Estimates for ideal, clean interfaces

Task: estimate the estimated r2SCAN+rVV10 result for FeNi(001) (P4/mmm) grown on Hf5Ge3(0001) (P63/mcm).
Answer: work of separation 3.62 J/m²

Q: What does estimated r2SCAN+rVV10 give for HfTe2(0001) (P-3m1) grown on CaGeN2(110) (I-42d) (remark: this method failed a lab check: work of separation)?
A: The work of separation is 0.42 J/m².

Task: estimate the estimated r2SCAN+rVV10 result for PdS(110) (P42/m) grown on GaN(110) (F-43m).
Answer: work of separation 0.99 J/m²

Q: What does estimated r2SCAN+rVV10 give for Cr3Si(110) (Pm-3n) grown on CuAl(11-2) (C2/m)?
A: The work of separation is 4.77 J/m².